1. monoclinic Cu$_6$KNaS$_4$ [Cm]: ML-r2SCAN+rVV10 shear modulus 19 GPa
2. Ni–P–N glass (66 at.% Ni, 15 at.% P and 19 at.% N): ML-r²SCAN (remark: a learned potential made the glass) density 7.1 g/cm³